# Neural-network predictions (not simulated directly)

crystal, theory, remark, predicted Tauc gap [eV]
a-B0.45Zn0.31Mg0.24Ox, ML-r²SCAN with HSE06's shift, a learned potential made the glass; this method failed a lab check, 4.55
amorphous zinc silicon magnesium oxynitride (Zn0.6Si0.21Mg0.19O0.249N0.641), ML-r²SCAN with HSE06's shift, a learned potential made the glass; this method failed a lab check, 2.58
amorphous aluminum calcium boron oxynitride (Al0.79Ca0.13B0.08O1.289N0.097), ML-r²SCAN with HSE06's shift, a learned potential made the glass; this method failed a lab check, 5.39
amorphous Ta47Si46P7 oxide, ML-r²SCAN with HSE06's shift, a learned potential made the glass; this method failed a lab check, 5.07